A fitted model's guesses for possibly hypothetical materials (not first-principles results):

1. CdF5S2 (C2): ML-hybrid DFT (HSE06) electronic permittivity 2.61